amorphous SiO2 with a Co3Cd metal gate by ML-r²SCAN (remark: a learned potential made the glass) → work per unit area to separate the interface without relaxation 0.3 J/m²
Be2SnGeN4 [I-4] by ML-r²SCAN → r2SCAN-BTE orientationally averaged lattice thermal conductivity at 300 K in the isotopically pure limit 44 W/(m K)
Lu2ScGaO6 [P21/c], (10-1) surface, from the bulk band edges by ML-HSE06 → ionisation energy 7.3 eV
MgPd5Ga2 [Pbam] by ML-r²SCAN → plasma frequency 3.4 eV